Rough figures, taken from calculations and perturbed at random

approximate HSE06 gives the nearest-neighbour pair of Cl on the C sublattice and the Al-on-Si substitution in 4H-SiC (P63mc) an energy of the 0/-1 transition above the valence band top of 2.73 eV. approximate HSE06 predicts that a hydrogen interstitial beside barium replacing a hafnium atom in monoclinic HfO2 (P21/c) has a -1/-3 ionization level above the VBM of 4.7 eV. approximate HSE06 predicts that substitutional Al on the Hf sublattice next to W substituting for Hf in HfZrO4 (Pc) (an ordered alloy) (remark: some electrons of Al_Hf–W_Hf(-4) may be the host's own; Al_Hf–W_Hf(-4) may not be converged; some electrons of Al_Hf–W_Hf(-5) may be the host's own; Al_Hf–W_Hf(-5) may not be converged) has an energy of the -4/-5 transition above the valence band top of 5.02 eV. approximate HSE06 predicts that Ga at a site normally held by Al adjacent to F substituting for O in alpha-Al2O3 (R-3c) has a (+1/-1) level measured from the valence band maximum of 6.52 eV. approximate HSE06 gives a single B atom replacing Si immediately neighbouring the C-on-O substitution in α-quartz SiO2 (remark: B_Si–C_O(-3) has rearranged away from the named sites; B_Si–C_O(-3) may not be converged) a thermodynamic -2/-3 level above the valence band of 6.67 eV.